Rough figures, taken from calculations and perturbed at random.

The entry for Fd-3m C(111) on Pnnm In4Te3(010) records the approximate r2SCAN+rVV10 with HSE06 band edges CBO (C relative to In$_4$Te$_3$) as 3.35 eV.
Going by approximate r2SCAN+rVV10 with HSE06 band edges, the CBO (HgCdTe$_2$ relative to BP) for tetragonal HgCdTe$_2$(001) [zincblende (100)]/cubic BP(100) should be -1.4 eV.
In approximate r2SCAN+rVV10 with HSE06 band edges, the CBO (InGaSb$_2$ relative to La$_2$SiO$_5$) associated with P-4m2 InGaSb2(100) [zincblende (110)] on P21/c La2SiO5(010) is -2.71 eV.
Within the approximate r2SCAN+rVV10 with HSE06 band edges approximation, the CBO (BN relative to ZrO$_2$) for hexagonal BN(0001)/tetragonal ZrO$_2$(101) takes the value about 1.83 eV.
Approximate r2SCAN+rVV10 with HSE06 band edges predicts the CBO (RbAlF$_4$ relative to Ba$_2$TiSi$_2$O$_8$) for tetragonal RbAlF$_4$(100)/tetragonal Ba$_2$TiSi$_2$O$_8$(110) to be 1.87 eV.
Using approximate r2SCAN+rVV10 with HSE06 band edges, we find that the CBO (YScO$_3$ relative to Cu$_3$NbSe$_4$) for perovskite YScO$_3$(001)/cubic Cu$_3$NbSe$_4$(110) is about 2.09 eV.
Result for orthorhombic GeSe(001)/cubic SiGe(110), approximate r2SCAN+rVV10 with HSE06 band edges level, CBO (GeSe relative to SiGe): 0.10 eV.
Approximate r2SCAN+rVV10 with HSE06 band edges predicts the CBO (La$_2$Si$_2$O$_7$ relative to LaAlO$_3$) for monoclinic La$_2$Si$_2$O$_7$(011)/cubic LaAlO$_3$(110) to be about 1.07 eV.
Approximate r2SCAN+rVV10 with HSE06 band edges | orthorhombic TlF$_3$(010)/cubic BaSe(100) | CBO (TlF$_3$ relative to BaSe) | about -2.83 eV
For a system consisting of fluorite CaF$_2$(111)/orthorhombic CaSO$_4$(001), the approximate r2SCAN+rVV10 with HSE06 band edges CBO (CaF$_2$ relative to CaSO$_4$) is -0.1 eV.
